Calculated results with some random noise added

With approximate r²SCAN, we obtain for Co$_{\mathrm{i}}$ diffusion in polar orthorhombic hafnia (Pca2$_{1}$, #29) (q=+3) (remark: At the highest saddle the closed shell isn't the lowest electronic state; If the spin changes on the way, to 4 unpaired electrons, the barrier in r2SCAN could be as low as 2.86 eV; If the spin changes on the way, to 4 unpaired electrons, the barrier in HSE06 could be as low as 2.84 eV; If the spin changes on the way, to 2 unpaired electrons, the barrier in r2SCAN in the smaller cell could be as low as 3.11 eV) an E$_{m}$ along [0 0 1] of 3.7 eV.

Calculations on a Mg substitutional on Si (Mg$_{\mathrm{Si}}$) in α-quartz silicon dioxide with approximate HSE yield an E(-/2-) - E$_{VBM}$ of 2.6 eV.

Calculations on the As-H pair (As$_{\mathrm{N}}$–H$_{\mathrm{i}}$) in wurtzite gallium(III) nitride (P6$_{3}$mc, #186) with approximate HSE yield an E(+/-) - E$_{VBM}$ of 2.35 eV.

Calculations on the Li-Li pair (Li$_{\mathrm{Ga}}$–Li$_{\mathrm{i}}$) in β-gallium(III) oxide with approximate HSE yield a pair binding energy ((Li$_{\mathrm{Ga}}$–Li$_{\mathrm{i}}$)$^{+}$ from Li$_{\mathrm{Ga}}^{0}$ + Li$_{\mathrm{i}}^{+}$, isolated defects minus complex) of 0.54 eV.

Calculations on the Si-Y pair (Si$_{\mathrm{Al}}$–Y$_{\mathrm{Al}}$) in alpha-aluminum oxide (R$\bar{3}$c, #167) with approximate HSE (remark: Si_Al–Y_Al(-3) may not be converged; some electrons of Si_Al–Y_Al(-3) may be the host's own) yield an E(-/3-) - E$_{VBM}$ of 7.22 eV.

With approximate HSE, we obtain for the Ga-Ta pair (Ga$_{\mathrm{Hf}}$–Ta$_{\mathrm{Hf}}$) in ordered Hf$_{0.5}$Zr$_{0.5}$O$_{2}$ (Pc, #7) (ordered alloy structure) a pair binding energy ((Ga$_{\mathrm{Hf}}$–Ta$_{\mathrm{Hf}}$)$^{0}$ from Ga$_{\mathrm{Hf}}^{-}$ + Ta$_{\mathrm{Hf}}^{+}$, isolated defects minus complex) of 0.64 eV.

Calculations on the C-vacancy pair (C$_{\mathrm{N}}$–V$_{\mathrm{Al}}$) in wurtzite aluminum nitride with approximate HSE (remark: C_N–v_Al(+3) can rearrange into a lower defect; C_N–v_Al(+3) may not be converged; C_N–v_Al(+2) can rearrange into a lower defect; C_N–v_Al(+2) may not be converged; C_N–v_Al can rearrange into a lower defect) yield an E(3+/2+) - E$_{VBM}$ of 1.15 eV.

With approximate HSE, we obtain for Ge on Si's site next to a vacancy of Si in diamond cubic Si (Fd-3m) a pair binding energy ((Ge$_{\mathrm{Si}}$–V$_{\mathrm{Si}}$)$^{-}$ from Ge$_{\mathrm{Si}}^{0}$ + V$_{\mathrm{Si}}^{-}$, isolated defects minus complex) of -0.08 eV.

With approximate HSE, we obtain for the Ga-Sc pair (Ga$_{\mathrm{Si}}$–Sc$_{\mathrm{Si}}$) in 4H-silicon carbide (P6$_{3}$mc, #186) an E(0/-) - E$_{VBM}$ of 0.41 eV.

Calculations on the Ge-Si pair (Ge$_{\mathrm{La}}$–Si$_{\mathrm{La}}$) in hexagonal lanthana (P$\bar{3}$m1, #164) with approximate HSE yield a pair binding energy ((Ge$_{\mathrm{La}}$–Si$_{\mathrm{La}}$)$^{2-}$ from Ge$_{\mathrm{La}}^{3-}$ + Si$_{\mathrm{La}}^{+}$, isolated defects minus complex) of 0.92 eV.

With approximate HSE, we obtain for Ga migration by the interstitial mechanism in WS2 (P63/mmc) (bulk 2H, charge +1) (remark: r2SCAN's barrier changed by -0.15 eV from the smaller supercell to the larger, so it may not be converged in the cell's size) a migration barrier in the (0 0 1) plane of 1.83 eV.

With approximate HSE, we obtain for Mg on In's site next to Mg on In's site in bixbyite In2O3 (Ia-3) (remark: the host may rearrange around Mg_In–Mg_In(+1)) an E(+/0) - E$_{VBM}$ of -0.08 eV.